To the reader: each result here is what a machine-learned model estimates the named functional would give, not a calculation or measurement. Some random noise has been added.

Checked the ML-HSE06 stepwise interstitial binding energy for diamond-cubic Ge (Fd-3m) containing a single manganese interstitial attached to a complex of one vacancy and four Zn on adjoining lattice sites (remark: all defects neutral) and got 2.16 eV.
Going by ML-HSE06, the complex binding energy (neutral pair from neutral constituents, > 0 is attractive) for a Ba-on-Si substitution paired with a Re-on-Ge substitution (BaSi–ReGe) in zinc-blende SiGe (F-43m, ordered arrangement of the alloy atoms) should be 1.8 eV.
Using ML-HSE06, we find that the total binding energy (energy released on assembling the neutral cluster from isolated neutral defects) for the dopant-decorated vacancy NGa2V in diamond-cubic Ge (Fd-3m) is about 2.6 eV.
In ML-HSE06, the binding energy (positive if they attract) (between neutral defects) associated with Mn on Si's site next to interstitial Zn in diamond cubic Si (Fd-3m) is 1.67 eV.
With ML-HSE06, the trap binding energy (last interstitial only, all species neutral, positive if trapped) for a monovacancy with four Ge substituted in its first shell in Si (silicon) after capturing the aluminum interstitial is 5.87 eV.
Modelling a monovacancy with one Te and two Mg substituted in its first shell in diamond cubic Si (Fd-3m) (remark: all defects neutral) with ML-HSE06, one finds that the total binding energy is 6.59 eV.
For reference, the ML-HSE06 Eb (neutral defects, isolated defects minus complex) for a Pt–Sc defect pair (Pt(i)–Sc(i)) in Si (silicon) is 1.2 eV.
This section concerns As on Si's site next to Sn on Ge's site in zinc-blende SiGe (F-43m, an ordered alloy), whose E_b (neutral pair from neutral constituents, > 0 is attractive) in ML-HSE06 is about 0.41 eV.
Evaluating the binding energy E$_b$ (neutral defects, isolated defects minus complex) for Cu on Ge's site next to interstitial Hf in diamond-cubic Ge (Fd-3m) with ML-HSE06 gives about 2.45 eV.
Note that the ML-HSE06 stepwise interstitial binding energy for one oxygen atom in an interstitial position attached to a dopant-vacancy complex of composition Be4V in diamond cubic silicon (Fd-3m, No. 227) (remark: all defects neutral) is 2.4 eV.
Within the ML-HSE06 approximation, the interstitial detachment energy (cost of moving the added interstitial far from the cluster, all species neutral) for an extra chlorine atom between lattice sites attached to a cluster of two Te substituted next to a vacancy in diamond-cubic Ge (Fd-3m, #227) takes the value 2.1 eV.
In ML-HSE06, the pair binding energy (neutral pair from neutral constituents, positive if bound) associated with bromine incorporated on the silicon sublattice next to antimony incorporated on the silicon sublattice in zincblende SiGe (chemically ordered alloy) is 0.8 eV.
For substitutional Ti next to an interstitial vanadium atom in diamond-cubic germanium, the binding energy Eb (positive means attraction) for neutral pair from neutral constituents expected from ML-HSE06 is about 2.1 eV.
